Estimates, from a fitted model

Each compound, then its ML-estimated band-gap energy [eV]
Sr2.96Eu0.04Al2O6: 5.5
Al0.03Ga0.97N: 3.4
CsSb0.7As0.3Se2: 1.6
RbAg2TeS6: 2.0
potassium thiogallate: 3.7
Ge0.02Si0.98C: 2.8
Cs2ZnSe2: 3.5
NaSmP2S5.97O0.03: 2.6
Cu2Tb2S2O3: 1.9
Eu2GdInTe5: 1.1
K2Hg0.25Zn2.75S4 (P2/c): 3.2
CsBr0.2I0.8: 6.0
PrCu0.9Ag0.1S2 (P2_1/c, #14): 2.2
BaNb2Bi2O9: 3.4
Ho0.02V1.98O5: 2.2
K6CdSb3F17: 5.0
K3LaBr6: 5.2
La2CuInO5: 2.4
PrCu0.96Ag0.04Mo2O8: 1.9
Sr2SmPO6: 5.7
Ga1.66Sb0.34Te0.3: 0.65
NaDyCdS3: 3.1
Ba3Lu6Ta2O17: 4.4
Na3MoN3: 2.1